Estimates from a network trained on simulations for known or invented materials (not simulated directly).

## Ba$_6$RuO$_8$ (space group I4/mmm)
ML-DFT (r2SCAN) results
minimum unscreened plasma frequency: 0.30 eV

## Zn$_2$Pd$_4$InSb (space group R$\bar{3}$m)
ML-DFT (r2SCAN) results
minimum unscreened plasma frequency: 5.82 eV

## SrSc$_5$In$_6$ (space group Cmmm)
ML-DFT (r2SCAN) results
minimum unscreened plasma frequency: 2.64 eV

## Mg2HfAu5 (space group I4/mmm)
ML-DFT (r2SCAN) results
minimum unscreened plasma frequency: 4.45 eV